Estimates for ideal, clean interfaces

## Sr (10-11) on a Cr3C2 (001) substrate
ML-estimated r²SCAN+rVV10 results
work of separation: 1.87 J/m²

## Ni3S2 (10-11) on a Pb (100) substrate
ML-estimated r²SCAN+rVV10 results
work of separation: 1.05 J/m²

## AlSb (111)B on a cubic GeTe (111) substrate
ML-estimated r²SCAN+rVV10 results
work of separation: 0.94 J/m²

## Pm-3m HfRu(111) on P6422 TaSi2(10-11)
ML-estimated r²SCAN+rVV10 results
work of separation: 5.04 J/m²

## K3Sb (0001) on a RbDyO2 (0001) substrate
ML-estimated r²SCAN+rVV10 results
work of separation: 0.58 J/m²

## CuPd (110)–SnO2 (110) interface
ML-estimated r²SCAN+rVV10 results
remark: this method failed a lab check: a work of adhesion's change between two substrates
work of separation: 1.64 J/m²

## I4/mcm W5Si3(110) on Pm-3m Ti3InN(110)
ML-estimated r²SCAN+rVV10 results
work of separation: 4.31 J/m²

## Ar (110) on an InN (11-20) substrate
ML-estimated r²SCAN+rVV10 results
work of separation: 0.15 J/m²

## Cmcm Ta3N5(001) on Pnnm FeAs2(001)
ML-estimated r²SCAN+rVV10 results
work of separation: 1.82 J/m²

## BaO2 (001) on a tetragonal HfO2 (100) substrate
ML-estimated r²SCAN+rVV10 results
work of separation: 0.77 J/m²

## monoclinic MoO2 (100) on a trigonal GeO2 (10-10) substrate
ML-estimated r²SCAN+rVV10 results
remark: this method failed a lab check: work of separation
work of separation: 3.43 J/m²

## bcc W (111) on a TaN (10-11) [P-6m2] substrate
ML-estimated r²SCAN+rVV10 results
work of separation: 5.38 J/m²